# ML estimates for real and hypothetical materials

## Bi$_{4}$Y$_{3}$Ca (P2/c)
ML-r2SCAN+rVV10 results
minimum plasma energy ħω_p: 2.54 eV